Estimates from a network trained on simulations for possibly hypothetical materials (not calculations):

crystal  space group  case  functional  ionization potential [eV]
CsP  #19  (110) face  ML-r²SCAN+rVV10  1.53
BeTiO3  #72  (101) face  ML-r2SCAN  7.52
MgV2O4  #227  (110) face  ML-r2SCAN  3.84
Al2GeTe  #122  (110) face  ML-r2SCAN  5.06
HgAs2S4  #14  (100) face  ML-r2SCAN  5.95
LiScNiPb  F-43m  (210) surface  ML-r²SCAN+rVV10  3.55
La3ONS2  C2/m  (110) surface  ML-r2SCAN  4.60
YAl3N4  Cm  (001) surface  ML-r2SCAN  3.76
Mn2AsTe  #139  (105) face  ML-r2SCAN  4.88
AgCdBSe3  #20  (110) face  ML-r²SCAN+rVV10  5.73
Hf2ZrSi9N16  I-42d  (100) surface  ML-r2SCAN  5.45
Y4Tl2O9  #12  (20-1) face  ML-r2SCAN  6.19
HfSnTe4  Cmc21  (010) surface  ML-r²SCAN+rVV10  4.73
ZnTa2O5  #15  (010) face  ML-r2SCAN  4.56
Ba12In14O33  #82  (100) face  ML-r²SCAN+rVV10  5.01
FrK2As  #164  (0001) face  ML-r2SCAN  1.67
K3SbTeSe3  R3m  (11-20) surface  ML-r²SCAN+rVV10  3.95
MgPo  P63/mmc  (10-10) surface  ML-r2SCAN  5.20
MgTiNb2O8  Cmmm  (100) surface  ML-r2SCAN  7.76
KMg4P3  #166  (11-23) face  ML-r2SCAN  3.66
ZnP2N4  I-4  (102) surface  ML-r2SCAN  5.92
RbAlBP2O8(OH)  #2  (010) face  ML-r2SCAN  6.42
BiSBr  #59  (001) face  ML-r²SCAN+rVV10  6.89
CdBeSe2  #33  (110) face  ML-r2SCAN  6.11